Surrogate-model predictions

At the ML-r²SCAN+rVV10 level, Pbam Ru5Si3(110) on Pm-3m Pd3Sn(110) shows a work of separation of 4.2 J/m².

At the ML-r²SCAN+rVV10 level, Mg₂Sn(111) deposited on MgF₂(101) shows a work of separation of 0.5 J/m².

At the ML-r²SCAN+rVV10 level, Al3Sc(111) on BaO-ended BaZrO3(001) (cubic perovskite structure) (remark: this method failed a lab check: a work of adhesion's change between two substrates) shows a work of separation of 0.8 J/m².

According to ML-r²SCAN+rVV10, TiRe(111) deposited on bcc W(111) has a work of separation of 8.6 J/m².

At the ML-r²SCAN+rVV10 level, TaIrTe₄(001) deposited on ScSi(001) shows a work of separation of 0.8 J/m².

According to ML-r²SCAN+rVV10, fcc Co(110) deposited on TiB₂(101̄1) has a work of separation of 4 J/m².

At the ML-r²SCAN+rVV10 level, Hf₅Ge₃(101̄0) deposited on Cr₅B₃(101) shows a work of separation of 4.7 J/m².

At the ML-r²SCAN+rVV10 level, Sr₄P₂O(110) deposited on Ga₂Te₅(100) shows a work of separation of 0.6 J/m².

At the ML-r²SCAN+rVV10 level, CuSe₂(010) deposited on ScB₂(112̄0) shows a work of separation of 2.7 J/m².

According to ML-r²SCAN+rVV10, HfRu(100) deposited on Cu₃Al(001) has a work of separation of 3.9 J/m².

At the ML-r²SCAN+rVV10 level, MoP(101̄1) deposited on Fe₂O₃(101̄1) (remark: this method failed a lab check: work of separation) shows a work of separation of 2.4 J/m².

According to ML-r²SCAN+rVV10, Pm-3m TiIr3(110) on F-43m GaAs(100) (remark: this method failed a lab check: work of separation) has a work of separation of 3.2 J/m².

According to ML-r²SCAN+rVV10, Pm-3m CsPbCl3(100) on P4/nmm PrOBr(001) has a work of separation of 0.3 J/m².

According to ML-r²SCAN+rVV10, YSi(001) deposited on YGa₂(101̄1) has a work of separation of 2.5 J/m².

According to ML-r²SCAN+rVV10, the YB₆(111)–Os(0001) interface (remark: this method has passed no lab check, and failed one on pairs that react) has a work of separation of 3.5 J/m².

At the ML-r²SCAN+rVV10 level, AlO₂H(100) deposited on Pb₂O₃(101̄) shows a work of separation of 0.8 J/m².